Surrogate-model predictions

Calculations on Fm-3m Co2FeAl(111) on Immm Sr2PdO3(101) with surrogate r2SCAN+rVV10 (remark: this method failed a lab check: work of separation) yield an ideal work of separation of 1.95 J m⁻².

With surrogate r2SCAN+rVV10, we obtain for a film of P6_3/mmc La (0001) on Pm-3m VTc (111) an ideal work of separation of 3.54 J m⁻².

With surrogate r2SCAN+rVV10, we obtain for a film of Im-3m V (110) on P-62m Pt2Ge (10-11) an ideal work of separation of 4.85 J m⁻².

With surrogate r2SCAN+rVV10, we obtain for a film of Fm-3m Au (100) on P4/mmm Ba2Nb5O9 (001) an ideal work of separation of 1.68 J m⁻².

With surrogate r2SCAN+rVV10, we obtain for Pmmn RuB2(001) on Fm-3m Rb2O(110) (remark: this method failed a lab check: work of separation) an ideal work of separation of 1.73 J m⁻².

Calculations on Pm-3m TbMg(111) on F-43m SiC(111)B with surrogate r2SCAN+rVV10 (remark: this method failed a lab check: work of separation) yield an ideal work of separation of 3.72 J m⁻².

With surrogate r2SCAN+rVV10, we obtain for a film of P6_3/mmc AuSn (10-10) on R3m NiS (11-20) an ideal work of separation of 1.26 J m⁻².

With surrogate r2SCAN+rVV10, we obtain for Fm-3m Cu(100) on Fm-3m LiCl(100) (remark: this method failed a lab check: work of separation) an ideal work of separation of 0.43 J m⁻².

Calculations on a film of P-3m1 BaMg2Bi2 (10-11) on Fddd RuAl2 (111) with surrogate r2SCAN+rVV10 yield an ideal work of separation of 1.41 J m⁻².

With surrogate r2SCAN+rVV10, we obtain for a film of P4_2/mnm MoO2 (101) on Pm-3m Ni3Ge (110) an ideal work of separation of 2.61 J m⁻².

With surrogate r2SCAN+rVV10, we obtain for P63/mmc Co(10-11) on Pmc21 ScAlN2(100) [wurtzite (11-20)] (remark: this method failed a lab check: work of separation) an ideal work of separation of 2.41 J m⁻².

Calculations on a film of Fm-3m Au (111) on R3m NiS (11-20) with surrogate r2SCAN+rVV10 yield an ideal work of separation of 1.23 J m⁻².